Surrogate-model predictions

- CoSn(10-10) [P6/mmm] on La(0001) [P63/mmc]: ML-estimated r2SCAN+rVV10 work of separation 2.93 J/m²
- ZnS(0001)A [P63mc] [4H polytype] on BiI3(0001) [R-3]: ML-estimated r2SCAN+rVV10 work of separation 0.55 J/m²